Source of all values: a machine-learned model estimating the named method's output, not calculations or measurements. Some random noise has been added.

In surrogate DFT (r2SCAN), the interfacial segregation energy associated with a single Sc interstitial sitting between the Mo3Si (A15) film and the Si(110) surface (remark: an idealized interface) is -2.3 eV.
Our surrogate hybrid DFT (HSE06) estimate of the binding energy of the complex for neutral pair from neutral constituents (positive = bound) for a complex of Te at the Se position and a Cr interstitial defect in 2H-tungsten(IV) selenide (#194) is -0.2 eV.
When interstitial Nb attached to the dopant-decorated vacancy B4V in Si-I (remark: all defects neutral) is treated with surrogate hybrid DFT (HSE06), the interstitial-to-cluster binding energy is about 4.2 eV.
Based on surrogate hybrid DFT (HSE06), the pair binding energy for neutral defects (> 0 is attractive) for a nearest-neighbor Mn_{i}–Ag_{i} pair in θ-aluminum oxide (C2/m) is estimated at 0.47 eV.
According to surrogate DFT (r2SCAN), the segregation energy (minimum dopant energy over interface sites minus its energy within the semiconductor) for amorphous Sn0.6Zn0.4O1.6 on Si(001) with an extra Ta atom between lattice sites at the interface (remark: an idealized interface; a learned potential made the glass) equals about -0.5 eV.
Within surrogate hybrid DFT (HSE06), the binding energy (positive if they attract) (between neutral defects) for a W–Cu defect pair (W_Al–Cu_i) in zinc blende AlAs comes to about 1.15 eV.
